# Properties predicted by machine learning for known or invented materials (not first-principles results)

FeLa₂S₄ (space group I4̄, No. 82) was studied in ML-r²SCAN, where its C11 equals 113 GPa.